cubic Pd (palladium) (space group No. 225), isolated Sr solute atom by ML-r²SCAN => solution energy E_sol (elemental solute reference) -0.6 eV
Hf3Ti2Pd4C9 (space group Pmm2), (100) surface by ML-r²SCAN => E_ads(H) from r2SCAN -0.8 eV
amorphous Zr75Ti25 oxide by ML-r2SCAN+rVV10 (remark: a learned potential made the glass) => Young modulus 138 GPa
CdZnSeS (space group R3m), temperature: 300 by ML-r²SCAN => average LTC at 300 K excluding isotope scattering, from r2SCAN Boltzmann transport calculations 9 W/m·K